Machine-learning estimates, not calculations

[estimated HSE06] h-BN (space group P63/mmc), Cu_B-Ge_B complex (remark: shallow levels aren't counted): +1/0 thermodynamic level (from VBM) = 0.81 eV